Provenance: each value below was estimated by a machine-learned model emulating the named method, and none was calculated or measured. Some random noise has been added.

We report the surrogate DFT (r2SCAN) relaxed interfacial work of separation for the Rh (111)-on-ZnO (10$\bar{1}$0) interface carrying an amount of P equivalent to 0.69 ML (remark: not checked against measurements) as about 0.4 J/m^2.
The short answer is that the surrogate r2SCAN+rVV10 work of adhesion (energy per area to part the interface into relaxed surfaces, leaving the impurity where the energy is lower) for Ca (111) deposited over 1.62 ML of H on N-terminated Ta$_2$N (11$\bar{2}$1) (remark: this method has passed no lab check, and failed one on pairs that react) is 1.21 J/m^2.
For a film of NiAl (110) on B-terminated YB$_2$ (0001) with 4.3 atoms of C per square nanometre at the interface (remark: this method has passed no lab check, and failed one on pairs that react), the relaxed interfacial work of separation at the surrogate r2SCAN+rVV10 level of theory is 2.9 J/m^2.
System: the interface between Sb (0001) and AlN (11$\bar{2}$0) containing 3.7e14 atoms/cm² of H (remark: this method failed its lab check); functional: surrogate r2SCAN+rVV10; interfacial work of separation: 0.6 J/m^2.
According to surrogate DFT (r2SCAN), the impurity-modified work of separation for Au (111) on Ta-terminated Ta$_2$N (0001) with 2.1 atoms of Mg per square nanometre between them (remark: not checked against measurements) equals 3.2 J/m^2.
For Nb$_2$C (01$\bar{1}$2) covered first with B at a dose of 4.3e14 cm^-2 and then with Au (001) (remark: this method has passed no lab check, and failed one on pairs that react), we find the surrogate r2SCAN+rVV10 separation energy per unit area (after relaxation, impurity kept on the side that minimizes the energy) to be about 3.80 J/m^2.
This section concerns Sn (100) in contact with ZrSiO$_4$ (101) across an interface containing 11.3 F atoms per square nanometre (remark: this method failed a lab check: a work of adhesion's change between two substrates), whose work of separation (relaxed, with the impurity staying on whichever surface gives the lower energy) in surrogate r2SCAN+rVV10 is 2.0 J/m^2.
Question: For the CuPd (110)/YF$_3$ (001) stack with F at an areal density of 6.9 nm^-2 between the layers (remark: not checked against measurements), what is the interfacial work of separation (both surfaces relaxed, impurity retained by the one that binds it more strongly) in surrogate DFT (r2SCAN)? Answer: 0.68 J/m^2.
Entry for Ag (111) on Ta-terminated TaB$_2$ (0001) with 10.4 atoms of B per square nanometre where the two meet (remark: not checked against measurements): surrogate DFT (r2SCAN) work of separation (relaxed separated slabs minus the joined interface, per unit area, with the impurity on its preferred side) = about 2.4 J/m^2.
The entry for Ag (111) bonded to SrO (001) with O at 0.56 monolayer coverage in between (remark: this method failed a lab check: a work of adhesion's change between two substrates) records the surrogate r2SCAN+rVV10 work of separation (relaxed, with the impurity staying on whichever surface gives the lower energy) as 1.11 J/m^2.
In surrogate r2SCAN+rVV10, the work of adhesion (energy per area to part the interface into relaxed surfaces, leaving the impurity where the energy is lower) associated with TiSi (001) covered first with a sheet density of 1.3e15 H atoms per cm² and then with Al$_3$Sc (111) (remark: this method has passed no lab check, and failed one on pairs that react) is about 1.6 J/m^2.
Our surrogate r2SCAN+rVV10 estimate of the relaxed separation energy per unit area for the Mo (110)/BaO-terminated BaTiO$_3$ (001) boundary decorated with a sheet density of 4.7e14 C atoms per cm² (remark: this method failed a lab check: a work of adhesion's change between two substrates) is 1.2 J/m^2.
